Surrogate-model predictions

| formula | system | theory | remark | result |
|---|---|---|---|---|
| monoclinic HfO2 | nearest-neighbour pair of N at an interstitial site and one F atom in an interstitial position | ML-HSE06 | shallow levels aren't counted | energy of the +2/+1 transition above the valence band top 1.44 eV |
| 4H-SiC | Sn on C's site next to interstitial H | estimated HSE06 | shallow levels aren't counted | transition level above valence band (+2/+1) 0.05 eV |
| theta-Al2O3 | Be on Al's site next to Si on Al's site | ML-HSE06 | - | complex binding energy for total charge +1 0.05 eV |